Q: What does ML-r2SCAN give for the (10-1) surface of Ca8As2O5 (P21/c)?
A: The ionization potential is 2.58 eV.